Surrogate-model predictions

The O vacancy complexed with a Lu-on-Ge substitution in rutile germanium dioxide (P42/mnm) was studied in ML-predicted hybrid DFT (HSE06) (remark: shallow levels aren't counted), where its transition level (+/-) above E_v equals 3.03 eV.

A P-on-C substitution complexed with an In-on-Si substitution in 4H-silicon carbide was studied in ML-predicted hybrid DFT (HSE06) (remark: shallow levels aren't counted), where its donor level (+/0) above E_v equals 0.06 eV.

A Ti-on-Si substitution complexed with a S-on-O substitution in hafnon (hafnium silicate) was studied in surrogate hybrid DFT (HSE06) (remark: shallow levels aren't counted), where its transition level (4+/2+) above E_v equals 1.1 eV.

A Ti substitutional complexed with a Mg substitutional in diamond (carbon) was studied in ML-hybrid DFT (HSE06) (remark: shallow levels aren't counted), where its double acceptor level (-/2-) above E_v equals 5.02 eV.

A K interstitial defect complexed with a Ge-on-Si substitution in beta-silicon nitride was studied in surrogate hybrid DFT (HSE06) (remark: shallow levels aren't counted), where its transition level (-/3-) above E_v equals 5.77 eV.

A Sc-on-W substitution complexed with an O-on-Se substitution in 2H-tungsten diselenide (P63/mmc) was studied in ML-estimated hybrid DFT (HSE06) (remark: shallow levels aren't counted), where its acceptor ionization energy (0/-) equals 0.24 eV.

Within ML-hybrid DFT (HSE06), Ca on Sn's site next to Ga on Sn's site in rutile SnO2 (P42/mnm) (remark: shallow levels aren't counted) is found to have a triple acceptor level (2-/3-) above E_v of 2.06 eV.

Within ML-predicted hybrid DFT (HSE06), Re on In's site next to interstitial Mn in InGaZnO4 (P2/m) (an ordered alloy) (remark: shallow levels aren't counted) is found to have a donor level (+/0) above E_v of 2.94 eV.

A F interstitial defect complexed with a S-on-O substitution in α-quartz silica (P3221) was studied in ML-estimated hybrid DFT (HSE06) (remark: shallow levels aren't counted), where its acceptor ionization energy (0/-) equals 3.44 eV.

A Na interstitial defect complexed with a Bi substitutional in silicon was studied in ML-hybrid DFT (HSE06) (remark: shallow levels aren't counted), where its double donor level (2+/+) above E_v equals 0.78 eV.

Within ML-estimated hybrid DFT (HSE06), the P vacancy complexed with a Sn-on-Ga substitution in gallium phosphide (remark: shallow levels aren't counted) is found to have an acceptor ionization energy (0/-) of 1.67 eV.

A Zr-on-Zn substitution complexed with a Nb-on-Zn substitution in zinc oxide was studied in estimated hybrid DFT (HSE06) (remark: shallow levels aren't counted), where its transition level (4+/3+) above E_v equals 1.14 eV.